Surrogate-model predictions

Q: What does ML-HSE06 give for the 1NN complex of substitutional B on the Hf site with one O atom in an interstitial position in HfO2 (space group Pca21) (remark: shallow levels aren't counted)?
A: The (-3/-5) level measured from the valence band maximum is 5.69 eV.